Estimates, from a fitted model

# ML-estimated volume per atom V₀ [Å³]; ML-estimated thermal conductivity [W/(m K)]; ML-estimated heat of formation [eV/atom]; ML-estimated temperature of fusion [kelvin]
Fe5V2Pb3O16 13.28 2.34 -1.78 1266
O8 W3 Zn2 11.05 4.80 -1.95 1635
Ge1 O4 Pr2 Te1 16.97 2.09 -2.78 1815
F5 Rb2 18.53 0.91 -1.69 482
B3 Br1 Cd5 O9 12.80 2.12 -1.89 1423
H2PbSe2O8 (R-3m) 12.69 1.05 -0.96 711
H3 Mn1 Ni2 O7 P1 9.57 2.53 -1.70 1162
Ca2 Sn1 Te4 (Pnma) 34.6 0.93 -1.08 1206